A fitted model's guesses for real and hypothetical materials (not simulated directly)

ML-r2SCAN meta-GGA run on CuNiSe2 (0001) surface (space group P-3m1) finished: WF = 4.99 eV
ML-r2SCAN+rVV10 with HSE06 band edges run on ZrS2(0001) on top of TmOI(001) (remark: 4f levels left out) finished: valence band discontinuity ΔE_v (positive if higher in ZrS2) = -0.26 eV
ML-r2SCAN meta-GGA run on MoTmN (space group Pnma) finished: ΔH_f = -1.15 eV per atom
ML-r2SCAN+rVV10 run on AgYTe2(001)/LuN(100) interface (remark: this method failed a lab check) finished: work of separation = 0.75 J/m^2
an ML model of the study of adsorption in HSE06+D4 (starting from r2SCAN's structures) run on MgSc2C2 (01-18) surface (space group P-3m1) finished: HSE06-D4 adsorption energy of CO = -2.38 eV
ML-r2SCAN meta-GGA run on TiIr/AlP(001) metal-semiconductor junction finished: interfacial energy γ = 0.76 J/m^2
ML-HSE06 + spin-orbit coupling run on In0.6875Al0.3125As0.8125P0.1875–InxGa1−xP (x = 0.375) heterointerface, pseudomorphic on Cd0.25Mg0.75Se(110) (remark: this method failed a lab check) finished: valence band discontinuity ΔE_v (positive if higher in In0.6875Al0.3125As0.8125P0.1875) = 0.02 eV
an ML model of a learned potential run on a-Sc30.1Ta7.1O62.8 finished: mass density (ρ) = 4.84 g/cm^3
ML-r2SCAN with HSE06 band edges run on ErZn12/AlN(000-1) metal-semiconductor junction (remark: this method failed a lab check; 4f levels left out) finished: electron injection barrier = 3.12 eV
an ML model of a dielectric-dependent hybrid + spin-orbit coupling run on β-(AlxGa1−x)2O3 (x = 0.25)–β-Al1.25In0.5Ga0.25O3 heterointerface, pseudomorphic on β-AlGaO3(001) (remark: this method failed a lab check) finished: valence band discontinuity ΔE_v (positive if higher in β-Al0.5Ga1.5O3) = 0.00 eV
ML-r2SCAN meta-GGA run on spinel CuHf2S4 finished: electron-phonon resistivity at 300 K = 60 μΩ·cm
ML-r2SCAN meta-GGA run on BiGaO3 (space group Pcca) (remark: without LO-TO splitting) finished: highest-frequency Γ mode without LO–TO splitting = 746 cm-1
ML-r2SCAN meta-GGA run on Mg4Zn3Sn (space group P4/mmm) finished: predicted E_g = 0.00 eV
ML-r2SCAN+U and HSE06 run on Ba2ThMoO6 (space group I4/m) finished: ε(0) = 30.7
ML-r2SCAN meta-GGA run on W host with Li solute at T = 600 K finished: Gibbs free energy of grain boundary segregation = -0.83 eV
ML-r2SCAN+rVV10 run on ordered Cs1.5Rb0.5SrCl4 (space group P3m1) (remark: without LO-TO splitting) finished: highest-frequency Γ mode without LO–TO splitting = 234 cm-1